Estimates, from a fitted model

Columns: ML-estimated highest phonon frequency [cm-1]; ML-estimated Knoop hardness [GPa]; ML-estimated total thermal conductivity [W/(m K)]
ScSe2AgO8 | 951 3.3 1.58
Rb2PdI4 | 196 0.62 0.80
NbRhTe4 | 255 2.3 9.5
GaP0.7Sb0.3 | 362 7.4 14.6
Sm2MnPbS6 | 355 2.4 0.87
CeMg3Ge5O15 | 894 8 4.38
Na3PO4 | 1090 2.6 2.47
Eu2PtN2 | 509 5.9 3.83
Ag3SCl [Pm-3m] | 276 0.41 0.401
ReAs2 [P4/nmm] | 301 9 15.7
Cs2Pt(IBr2)2 | 224 0.75 0.474
As2Se6O21 [P-1] | 1001 3.0 2.15
La0.75Nd0.25ScO3 | 680 9 2.90
Ru0.87Ba0.13O2 | 761 11 4.64
CdInSbSe | 194 1.8 3.35
P3C2O | 1617 4.3 8.7